| formula | symmetry | functional | static k value |
|---|---|---|---|
| Cs3Rb3H12PtRh | P3 | ML-r2SCAN | 7.5 |
| Cd8Te3I7N9 | C2/c | ML-r2SCAN | 13.0 |
| ZrMn14Te16Se | P1 | ML-PBEsol+U | 16.6 |
| Y2InGaO6 | P6_3/mmc | ML-r²SCAN and HSE06 | 13.6 |
| Zr2TiN4 | Pbam | ML-r2SCAN | 204 |
| BaSi2B2O9 | P321 | ML-r2SCAN | 7.0 |
| BaCaSbBi | P2_1 | ML-r²SCAN and r²SCAN+rVV10 | 18.9 |
| Ca6CoO7 | R-3 | ML-HSE06 | 16.8 |
| Ca3CuMo4O16 | Pc | ML-r²SCAN and HSE06 | 10.2 |
| LaPaO4 | R-3m | ML-r2SCAN | 23.7 |
| SrCrSeF | P4/nmm | ML-r2SCAN | 12.4 |
| Mg3AgUO6 | R-3c | ML-r²SCAN+rVV10 and PBEsol+U | 15.6 |